This document contains no calculations or measurements, only machine-learned estimates of what each named method would give. Some random noise has been added.

Applied to a complex of a F interstitial defect and Pt at a substitutional site in diamond cubic elemental silicon (Fd-3m), ML-predicted HSE06 gives the pair binding energy for neutral pair from neutral constituents (positive if bound) as about 1.1 eV.
If you need the relaxed interfacial work of separation for Cu(111) bonded to WO₃(010) (monoclinic tungsten trioxide type) with 9.0e14 atoms/cm² of O in between (remark: not checked against measurements), ML-predicted r²SCAN gives 0.1 J m⁻².
The predicted segregation energy for the NbGe₂/Si(001) heterointerface hosting a single Al interstitial (remark: an idealized interface), using ML-predicted r²SCAN, is about -2.28 eV.
Q: What is the ML-predicted HSE06 association energy for neutral pair from neutral constituents (positive = bound) for As on F's site next to Mg on Ca's site in CaF2 (Fm-3m)? A: about 1.6 eV.
For the defect in Si made by adding an extra Pt atom between lattice sites to a vacancy whose nearest neighbours include four Bi, the trap binding energy (last interstitial only, all species neutral, positive if trapped) at the ML-predicted HSE06 level of theory is 0.84 eV.
Applied to Ru on Sn's site next to interstitial Ru in rutile SnO2 (P42/mnm), ML-predicted HSE06 gives the binding energy E$_{b}$ (energy released on pairing) for neutral pair from neutral constituents as 2.5 eV.
In the ML-predicted r²SCAN+rVV10 description of W(110)/WSi₂(101) (molybdenum disilicide type) with S impurities at 6.2e14 cm⁻² between film and substrate (remark: this method has passed no lab check, and failed one on pairs that react), the relaxed interfacial work of separation is 1.3 J m⁻².
The short answer is that the ML-predicted r²SCAN film-substrate work of separation (including relaxation, with the impurity remaining on the surface where it is more stable) for the Al(111)/Si₃N₄(101̄0) (β-silicon nitride structure) boundary decorated with N at an areal density of 10.2 nm^-2 (remark: not checked against measurements) is 2.4 J m⁻².
With the ML-predicted r²SCAN functional, the interfacial segregation energy for the Sc_i defect where Mo (bcc) meets SiGe(001) (remark: an idealized interface) works out to about -2.8 eV.
Estimated binding energy (positive if they attract) (between neutral defects) for Al on Ge's site next to interstitial Ru in zinc-blende SiGe (F-43m, an ordered alloy) (ML-predicted HSE06): 1.2 eV.
ML-predicted r²SCAN predicts the film-substrate work of separation (including relaxation, with the impurity remaining on the surface where it is more stable) for Ir(111)/VN(001) (rock salt type) with Al at 1/4 monolayer coverage between film and substrate (remark: not checked against measurements) to be 1.36 J m⁻².
